Properties predicted by machine learning for known or invented materials (not simulated directly)

CH14CoN11O7 [I41md]; ML-r2SCAN+rVV10; hole mass: 10.5 m_e
K2LiCrAs2 [C2], As interstitial; ML-HSE06 (remark: further charges may be stable); transition level above valence band (+1/0): 0.32 eV
Ba2Au4In3Bi [P-4m2]; ML-r2SCAN; formation energy: -0.61 eV per atom
Ti3Mo2SiC4 [P63/mmc], (0001) surface; ML-r2SCAN; surface energy: 2.20 J/m²